Estimates from a network trained on simulations for real and hypothetical materials (not first-principles results):

Compound, Space group, Theory, Plasma frequency ωp [eV]
Mg4N8Ti3V, "P63/mmc, #194", ML-r2SCAN meta-GGA, 1.45
Al4C3SeTi8, "P-3m1, #164", ML-r2SCAN meta-GGA, 3.08
Ni2PtZn, "P4/mmm, #123", ML-r2SCAN meta-GGA, 5.82
Au7Ga21Pd20, "C2/m, #12", ML-r²SCAN+rVV10, 4.51
FeMnSi, "Pnma, #62", ML-r2SCAN meta-GGA, 3.10
Sr3GaCu5Sn5, P-3m1, ML-r2SCAN meta-GGA, 4.71
BaCu2Pt3, "P6/mmm, #191", ML-r2SCAN meta-GGA, 3.92
Al4Sn3Sr11, "Fm-3m, #225", ML-r2SCAN meta-GGA, 1.26
Co14Dy3La3Mn4, "P1, #1", ML-r2SCAN meta-GGA, 1.85
TiTaPd6, P63/mmc, ML-r2SCAN meta-GGA, 2.88
Au6Sr5, "Cmmm, #65", ML-r2SCAN meta-GGA, 3.69
IrO6SnSr2, "Fm-3m, #225", ML-r2SCAN meta-GGA, 1.73
Ba2Ge2In2Se3Y5, "P-3m1, #164", ML-r2SCAN meta-GGA, 2.14
Zr3ZnCr5Tc2Mo11, P4/mmm, ML-r2SCAN meta-GGA, 3.86
Ca2P3Pt7Zr, "I-4m2, #119", ML-r2SCAN meta-GGA, 2.67
AlIrNbNi, "Cmme, #67", ML-r2SCAN meta-GGA, 3.54
AgRu2SrZr, "I-4m2, #119", ML-r2SCAN meta-GGA, 3.40
Hf5O2, "C2/c, #15", ML-r2SCAN meta-GGA, 1.96
C2Ce2Mo, "P42/mnm, #136", ML-r2SCAN meta-GGA, 1.64
HfCoScIn, F-43m, ML-r2SCAN meta-GGA, 2.98
AgIn5Mg4, "P4/mmm, #123", ML-r2SCAN meta-GGA, 8.12
CuGeNi, "Cmmm, #65", ML-r2SCAN meta-GGA, 5.75
Bi19In2LiSr8, "I-42m, #121", ML-r²SCAN+rVV10, 3.54
Pt5Zn, "Amm2, #38", ML-r2SCAN meta-GGA, 5.38